Formula; Method; Remark; Formation energy [eV/atom]
Ga₃₅Ge₁₁As₈Te₄₆ glass (at.%); ML-r2SCAN+rVV10; a learned potential made the glass; -0.2
Si₀.₆Al₀.₄O₁.₅₇N₀.₁₆ glass; ML-r2SCAN+rVV10; a learned potential made the glass; -2.8
In₄₉Ge₄₁Si₁₀ glass (at.%); ML-r2SCAN+rVV10; a learned potential made the glass; 0.1
amorphous B59Mo26Si15 oxynitride with 23% N; ML-r2SCAN+rVV10; a learned potential made the glass; -2.1